Estimated by a model fitted to DFT

| Compound | Space group | Case | Functional | Remark | Result |
|---|---|---|---|---|---|
| wurtzite GaN | P63mc | Ca on Ga's site next to interstitial Ni | surrogate HSE | shallow levels aren't counted | E(0/+) - E_VBM 1.48 eV |
| monoclinic HfO2 | P21/c | Fe on Hf's site next to Si on Hf's site | ML-estimated HSE | shallow levels aren't counted | E(3-/2-) - E_VBM 5.15 eV |
| diamond cubic Si | - | V(Si)-Fe(i) pair | estimated HSE | shallow levels aren't counted | E(0/+) - E_VBM 0.12 eV |
| HfZrO4 (hafnium zirconium oxide) | Pc | Br(O)-Re(Hf) pair, ordered arrangement of the alloy atoms | ML-predicted HSE | shallow levels aren't counted | E(-/0) - E_VBM 4.55 eV |